ML-r2SCAN+rVV10 gives amorphous Al-C-N (22 at.% C and 7 at.% N, balance Al, density 2.417 g/cm³) (remark: a learned potential made the glass) a formation energy of 0.00 eV per atom.

ML-r²SCAN predicts that zinc metavanadate (ZnV₂O₆) (#12) has a compression modulus of 86 GPa.